Task: estimate the ML-r²SCAN result for WCo5Zn4 in P4/mmm.
Answer: hydrostatic bulk modulus 153 GPa

Task: estimate the ML-r²SCAN+rVV10 shifted to the HSE06 gap result for SiAs2S5 in P-421m.
Answer: refractive index at 589 nm 2.6